Surrogate-model predictions

ML-predicted HSE06 gives P on O's site next to interstitial Cl in bixbyite Sc2O3 a defect-pair binding energy for P_O(+5) + Cl_i(+2) → P_O–Cl_i(+7) of -0.48 eV. ML-predicted HSE06 gives a nearest-neighbor pair of a Cu interstitial and a Li_In substitution in In0.5Ga0.5As, with In and Ga in alternate (001) planes (the real alloy is mostly random) a neutral binding energy of 1.4 eV. ML-estimated HSE06 predicts that a Br_O substitution next to a Mn_Ge substitution in rutile GeO2 [P42/mnm] has a defect-pair binding energy for Br_O(+1) + Mn_Ge(0) → Br_O–Mn_Ge(+1) of 0.3 eV. surrogate HSE06 gives Ti on Ga's site next to W on Ga's site in β-Ga2O3 [C2/m] a binding energy of the complex formed via Ti_Ga(+1) + W_Ga(+1) → Ti_Ga–W_Ga(+2) of -0.34 eV. surrogate HSE06 predicts that the Fe-on-Hf substitution next to Zn at a site normally held by Zr in Hf0.5Zr0.5O2 in hafnia's polar orthorhombic form, with Hf and Zr in alternate (001) planes has an energy gain upon Fe_Hf(+1) + Zn_Zr(+2) → Fe_Hf–Zn_Zr(+3) of 0.2 eV. ML-estimated HSE06 gives the F_As substitutional defect adjacent to the In-on-Ga substitution in zinc-blende GaAs a complex binding energy for total charge +2 of 0.32 eV. surrogate HSE06 gives a Be interstitial beside substitutional Sr on the B sublattice in hexagonal BN a binding energy (positive if they attract) (Sr_B(-1) + Be_i(+2) → Sr_B–Be_i(+1)) of 4.56 eV. surrogate HSE06 predicts that N on P's site next to Sn on In's site in zinc-blende InP has a binding energy (positive if they attract) (between neutral defects) of 0 eV. ML-predicted HSE06 gives a Sn_Al substitution beside a Be_Al substitution in α-Al2O3 [R-3c] a binding energy (positive if they attract) (Be_Al(-1) + Sn_Al(-1) → Be_Al–Sn_Al(-2)) of -0.11 eV. ML-predicted HSE06 gives a complex of a N_O substitution and interstitial Cl in cubic Y2O3 a charge-conserving binding energy for N_O(+3) + Cl_i(+1) → N_O–Cl_i(+4) of 0.85 eV. ML-estimated HSE06 gives the K_i defect directly beside Sb substituting for Si in 4H-SiC a binding energy (positive if they attract) (Fermi level at the valence band's top) of -0.41 eV. surrogate HSE06 predicts that the nearest-neighbour configuration of Re at a site normally held by La and the Si_O substitutional defect in hexagonal La2O3 [P-3m1] has a binding energy (positive if they attract) (Re_La(+1) + Si_O(-2) → Re_La–Si_O(-1)) of 2.37 eV. ML-estimated HSE06 gives substitutional Nb on the Hf site immediately neighbouring a single In atom replacing Hf in monoclinic HfO2 [P21/c] a complex binding energy, In_Hf(0) + Nb_Hf(+1) → In_Hf–Nb_Hf(+1) of 0.12 eV. surrogate HSE06 gives Ca on Ga's site next to Si on P's site in zinc-blende GaP a complex binding energy with E_F at mid-gap of -0.76 eV. surrogate HSE06 gives the first-neighbour pair formed by an extra Co atom between lattice sites and substitutional Mg on the Ga site in wurtzite GaN [P63mc] a binding energy at E_F = the conduction band's bottom of 0.77 eV. estimated HSE06 predicts that Ag on Si's site next to Ca on Si's site in α-quartz SiO2 has a binding energy (positive if they attract) (between neutral defects) of 2.78 eV. ML-estimated HSE gives a pair made of a Zn-for-Mo substitution and vanadium at an interstitial site in molybdenite (MoS2) [P63/mmc, no. 194] a pairing energy for neutral defects (energy released on pairing) of 3.48 eV. estimated HSE06 predicts that As on Ca's site next to interstitial Co in fluorite CaF2 has a reaction energy gain for As_Ca(+2) + Co_i(+2) → As_Ca–Co_i(+4) of -0.73 eV. ML-HSE06 gives the F_O-Mg_Sn pair in rutile SnO2 [P42/mnm] a binding energy (positive if they attract) (F_O(+1) + Mg_Sn(-2) → F_O–Mg_Sn(-1)) of 1.47 eV. ML-predicted HSE06 gives a complex of substitutional F on the O sublattice and Se in place of one O atom in monoclinic ZrO2 [P21/c] a pair binding energy for a Fermi level at mid-gap of 0.24 eV. estimated HSE06 predicts that a complex of a Hf_Mg substitution and an In_Mg substitution in rock-salt MgO has a binding energy of the complex formed via Hf_Mg(0) + In_Mg(0) + e⁻ → Hf_Mg–In_Mg(-1) of 0.69 eV. ML-predicted HSE06 predicts that a single Sb vacancy directly beside the F_i defect in zinc-blende GaSb has a fixed-charge binding energy for v_Sb(-1) + F_i(-1) → v_Sb–F_i(-2) of 0.88 eV. estimated HSE06 predicts that the first-neighbour pair formed by an empty Si lattice site and a single C interstitial in silicon has a reaction energy gain for v_Si(0) + C_i(0) → v_Si–C_i(0) of 3.23 eV. surrogate HSE06 gives substitutional Li on the In site as a nearest neighbour of the O vacancy in bixbyite In2O3 [Ia-3] a complex binding energy, Li_In(0) + v_O(+2) → Li_In–v_O(+2) of 1.07 eV.